Machine-learning estimates, not calculations

Q: What does estimated r2SCAN+rVV10 give for Ta2N(11-2-1) covered by TbMg(111)?
A: The work of separation per unit area is 2.87 J m⁻².